1. BaPt2SnSeS3 in P1: ML-r2SCAN+rVV10 and r2SCAN largest shear piezoelectric modulus d 14 pC/N
2. BaAsP in C2: ML-r²SCAN largest shear piezoelectric modulus d 8 pC/N
3. C3H3LiMnO6 in P2_13: ML-r2SCAN+U+rVV10 and HSE06 largest shear piezoelectric modulus d 12 pC/N
4. KAlVF6 in P312: ML-r2SCAN+U and HSE06 largest shear piezoelectric modulus d 2.1 pC/N
5. Li2SrSnO4 in I-42m: ML-r²SCAN largest shear piezoelectric modulus d 48 pC/N
6. Sr2VN3 in Cmc2_1: ML-r²SCAN largest shear piezoelectric modulus d 25 pC/N
7. Y3NiInS7 in P6_3: ML-r2SCAN and HSE06 largest shear piezoelectric modulus d 8 pC/N
8. Na3Be3GaAs4 in P6_3mc: ML-r²SCAN largest shear piezoelectric modulus d 7 pC/N
9. Ag2GeTe2S in Cmc2_1: ML-r2SCAN+rVV10 and r2SCAN largest shear piezoelectric modulus d 10 pC/N
10. Ag2MgSnTe4 in I-42m: ML-r2SCAN+rVV10 and r2SCAN largest shear piezoelectric modulus d 5 pC/N
11. NaZnSiO3(OH) in P2_12_12_1: ML-r²SCAN largest shear piezoelectric modulus d 5 pC/N
12. Ag2MgGeSe4 in I-42m: ML-r2SCAN+rVV10 and r2SCAN largest shear piezoelectric modulus d 13 pC/N
13. MgZn2Te3 in Cmc2_1: ML-r2SCAN+rVV10 and r2SCAN largest shear piezoelectric modulus d 2.4 pC/N
14. BeMnS2 in Pmc2_1: ML-r²SCAN largest shear piezoelectric modulus d 4 pC/N
15. La10ZrGa6WO29 in P3_121: ML-r2SCAN and HSE06 largest shear piezoelectric modulus d 10 pC/N
16. La3LiSiS7 in P6_3: ML-r²SCAN largest shear piezoelectric modulus d 14 pC/N
17. BaPOF4 in Fdd2: ML-r2SCAN+U and HSE06 largest shear piezoelectric modulus d 15 pC/N
18. K4TaNb3O12 in R3: ML-r²SCAN largest shear piezoelectric modulus d 120 pC/N
19. La3TbSc4O12 in Pm: ML-r²SCAN largest shear piezoelectric modulus d 3.0 pC/N
20. BaCuPaO6 in P312: ML-r²SCAN largest shear piezoelectric modulus d 13 pC/N
21. Zn(SbH3)CO3 in Pna21: ML-r2SCAN+rVV10 and r2SCAN largest shear piezoelectric modulus d 15 pC/N
22. Mg4Se3Te in R3m: ML-r2SCAN+rVV10 and r2SCAN largest shear piezoelectric modulus d 10 pC/N
23. Bi24Ta2O41 in P222: ML-r2SCAN and HSE06 largest shear piezoelectric modulus d 26 pC/N
24. MnBi2Te3S in P1: ML-r2SCAN+rVV10 and PBEsol+U largest shear piezoelectric modulus d 51 pC/N